Estimated by a model fitted to DFT

ML-r2SCAN+rVV10 run on Rh (001)/pseudobrookite-structured Ta3N5 (110) interface (remark: this method failed its lab check) finished: work of separation = 2.48 J/m^2
ML-r2SCAN+rVV10 run on hexagonal AlB2 (10-12) on tetragonal Ba2PbO4 (001) (remark: this method failed a lab check: work of separation) finished: work of separation = 2.47 J/m^2
ML-r2SCAN+rVV10 run on hexagonal MoSe2 (0001) on rhombohedral CuAlO2 (11-20) finished: work of separation = 0.5 J/m^2
ML-r2SCAN+rVV10 run on R-3c Ni3C(01-12) on I4/mcm Ir3Si(101) finished: work of separation = 4.44 J/m^2
ML-r2SCAN+rVV10 run on cubic MgPd (111) on rhombohedral NaYS2 (0001) (remark: this method failed a lab check: work of separation) finished: work of separation = 0.84 J/m^2
ML-r2SCAN+rVV10 run on orthorhombic TiB (101) on tetragonal Mn3Ga (001) finished: work of separation = 4.28 J/m^2
ML-r2SCAN+rVV10 run on P3112 V6C5(0001) on Cmcm HfGe2(010) finished: work of separation = 3.65 J/m^2
ML-r2SCAN+rVV10 run on Cmcm TiSi2(001) on R-3m RbLuSe2(10-11) (remark: this method failed a lab check: work of separation) finished: work of separation = 0.33 J/m^2
ML-r2SCAN+rVV10 run on orthorhombic NbB (111) on cubic VTc (110) finished: work of separation = 5.09 J/m^2
ML-r2SCAN+rVV10 run on tetragonal Ca4P2O (101) on monoclinic Ag2ZnSiS4 (010) finished: work of separation = 0.99 J/m^2
ML-r2SCAN+rVV10 run on Ir(111) on YSi(010) (CrB structure) (remark: this method has passed no lab check, and failed one on pairs that react) finished: work of separation = 3.5 J/m^2
ML-r2SCAN+rVV10 run on Pt(001) on MoB(112) (α-MoB structure) (remark: this method has passed no lab check, and failed one on pairs that react) finished: work of separation = 4.59 J/m^2
ML-r2SCAN+rVV10 run on cubic HfRu (110) on hexagonal Ta3AlC2 (0001) finished: work of separation = 4.7 J/m^2
ML-r2SCAN+rVV10 run on P63/mmc PdTe(10-10) on P3221 SiO2(01-11) (remark: this method failed a lab check: work of separation) finished: work of separation = 0.49 J/m^2
ML-r2SCAN+rVV10 run on cubic Fe (100) on cubic Si (111) (remark: this method failed a lab check: work of separation) finished: work of separation = 4.1 J/m^2
ML-r2SCAN+rVV10 run on cubic Rh (100) on monoclinic Y2MoO6 (010) (remark: this method failed a lab check: work of separation) finished: work of separation = 1.73 J/m^2